Surrogate-model predictions for materials that may not exist (not simulated directly).

We ran ML-r2SCAN with HSE06's shift on amorphous Si64Mo36 oxide (remark: a learned potential made the glass; this method failed a lab check) and found that its predicted Tauc gap is 4.35 eV.

When melt-quenched amorphous hafnium lead oxide (Hf₀.₇₉Pb₀.₂₁O₁.₇₉) is calculated with ML-r2SCAN with HSE06's shift (remark: a learned potential made the glass; this method failed a lab check), the predicted Tauc gap is 4.02 eV.

We ran ML-r2SCAN with HSE06's shift on melt-quenched amorphous Se-Ge-P (20 at.% Ge and 8 at.% P, balance Se) (remark: a learned potential made the glass; this method failed a lab check) and found that its predicted Tauc gap is 1.70 eV.

We ran ML-r2SCAN with HSE06's shift on melt-quenched amorphous niobium boron phosphorus oxide (Nb₀.₈B₀.₁₆P₀.₀₄O₂.₃₄) (remark: a learned potential made the glass; this method failed a lab check) and found that its predicted Tauc gap is 4.19 eV.

When amorphous silicon phosphorus lanthanum calcium oxide (P/(Si+P+La+Ca) = 0.12, La/(Si+P+La+Ca) = 0.1, Ca/(Si+P+La+Ca) = 0.08) is calculated with ML-r2SCAN with HSE06's shift (remark: a learned potential made the glass; this method failed a lab check), the predicted Tauc gap is 6.78 eV.

We ran ML-r2SCAN with HSE06's shift on melt-quenched amorphous hafnium aluminum magnesium oxide (Hf₀.₇₄Al₀.₁₆Mg₀.₁O₁.₈₂) (remark: a learned potential made the glass; this method failed a lab check) and found that its predicted Tauc gap is 5.58 eV.

When melt-quenched amorphous SiBON (31.2 at.% Si, 5.1 at.% B, 51 at.% O and 12.7 at.% N) is calculated with ML-r2SCAN with HSE06's shift (remark: a learned potential made the glass; this method failed a lab check), the predicted Tauc gap is 5.79 eV.

We ran ML-r2SCAN with HSE06's shift on melt-quenched amorphous aluminum hafnium silicon oxide (Al₀.₅Hf₀.₂₉Si₀.₂₁O₁.₇₅) (remark: a learned potential made the glass; this method failed a lab check) and found that its predicted Tauc gap is 5.99 eV.

When melt-quenched amorphous Ta-Se (49 at.% Se, balance Ta) is calculated with ML-r2SCAN with HSE06's shift (remark: a learned potential made the glass; this method failed a lab check), the predicted Tauc gap is 2.28 eV.

We ran ML-r2SCAN with HSE06's shift on amorphous Ge41Mg17Te25Se17 (remark: a learned potential made the glass; this method failed a lab check) and found that its predicted Tauc gap is 0.85 eV.

We ran ML-r2SCAN with HSE06's shift on melt-quenched amorphous S-As-Ta (25 at.% As and 23 at.% Ta, balance S) (remark: a learned potential made the glass; this method failed a lab check) and found that its predicted Tauc gap is 1.84 eV.

When melt-quenched amorphous Zr-S-Hf (27 at.% S and 11 at.% Hf, balance Zr) is calculated with ML-r2SCAN with HSE06's shift (remark: a learned potential made the glass; this method failed a lab check), the predicted Tauc gap is 2.95 eV.